Estimates, from a fitted model

For each compound: ML-estimated atomic volume [Å³]; ML-estimated melting point [K]; ML-estimated Debye θ [kelvin]; ML-estimated Youngs modulus [gigapascals]; ML-estimated enthalpy of formation [eV/atom]
Ga6H4Cl5OSTe2 = 22.2, 560, 170, 24.0, -0.87
K3NbS4 = 29.1, 1100, 200, 21.1, -1.40
PrGd2ClO4 = 16.75, 2200, 320, 117, -3.63
La10.9Ce0.1In9Au4 = 28.9, 1400, 190, 68, -0.69
NdAlCo = 19.24, 1300, 280, 84, -0.39
Ta3I8 = 33.6, 950, 120, 29.2, -0.53
triclinic MnP2F12 (No. 2) = 13.73, 380, 230, 19.3, -2.79
IRbSe10Ta2 = 29.0, 980, 150, 26.3, -0.63
NaCrSi0.1Ge1.9O6 = 11.34, 1600, 540, 144, -2.14
Sc5Mn2 = 20.7, 1300, 330, 85, -0.12
SnC4P2H6S2 = 15.14, 470, 210, 14.9, 0.02
BaTiCoH4 = 11.93, 1100, 350, 85, -0.47
Sr4MnTe3O15 = 13.66, 1600, 380, 111, -2.20
tetragonal Rb2SrV4O12 (No. 125) = 17.65, 1200, 310, 53, -2.56
V3AgH3 = 9.52, 1200, 450, 151, -0.11
Cs9Mo3Cl13O23 = 22.4, 540, 150, 16.9, -1.29